Rough figures, taken from calculations and perturbed at random

Compound & Case & Theory & Transition level above valence band (+2/+1) [eV] \\
\hline
baddeleyite-type HfO2 & complex of a nitrogen dopant on an oxygen site and a scandium dopant on a hafnium site & approximate hybrid DFT (HSE06) & 1.53 \\